We used a machine-learned model to estimate what the named method would give for every value below; these are not calculations or measurements. Some random noise has been added.

Estimated interface segregation energy (referenced to the dopant inside the semiconductor, negative if the best interface site attracts it) for an extra lithium atom between lattice sites at the interface of Si(001) with an overlayer of PtGe<sub>2</sub> (remark: an idealized interface) (ML-estimated r2SCAN): -0.7 eV.
According to ML-estimated HSE06, the binding energy of the complex (energy cost of separating the pair) for neutral pair from neutral constituents for Sr replacing Ga paired with Ta replacing Ga (Sr(Ga)–Ta(Ga)) in gallium arsenide equals 1.70 eV.
When an interstitial boron atom at the buried interface of GdSi-covered Si(110) (remark: an idealized interface) is treated with ML-estimated r2SCAN, the interface segregation energy (referenced to the dopant inside the semiconductor, negative if the best interface site attracts it) is about -4.22 eV.
With the ML-estimated HSE06 functional, the binding energy (energy released on pairing) for neutral pair from neutral constituents for the Li-Co pair (Li_i–Co_Ge) in α-Ge works out to 1.4 eV.
The predicted relaxed film-substrate work of separation for Ni(001) on PdCoO<sub>2</sub>(01-12) with carbon at an areal density of 9.4 nm^-2 where the two meet (remark: this method has passed no lab check, and failed one on pairs that react), using ML-estimated r2SCAN+rVV10, is 1.57 J m-2.
For a dopant-vacancy complex of composition Te2V in diamond cubic Si (Fd-3m) after capturing the Na_i defect (remark: all defects neutral), the ML-estimated HSE06 incremental interstitial binding energy is about 1.95 eV.
Property: segregation energy; system: one copper atom in an interstitial position at the interface between Er (hcp) and Si(001) (remark: an idealized interface); ML-estimated r2SCAN value: -2.4 eV.
Based on ML-estimated HSE06, the trapping energy (energy released when the neutral cluster binds one more neutral interstitial) for an extra copper atom between lattice sites held at a single CV defect in Ge is estimated at 4.1 eV.
Based on ML-estimated HSE06, the pair binding energy (positive means attraction) for neutral pair from neutral constituents for Pd on Ga's site next to interstitial vanadium in β-Ga2O3 (C2/m) is estimated at about 3.1 eV.
Q: What is the ML-estimated r2SCAN relaxed work of separation (cost per unit area of detaching the film, with the impurity on the more favourable face) for the Cu(001)/rock salt-type TaN(110) boundary decorated with 4.9e14 atoms/cm² of boron (remark: not checked against measurements)? A: 3.4 J m-2.
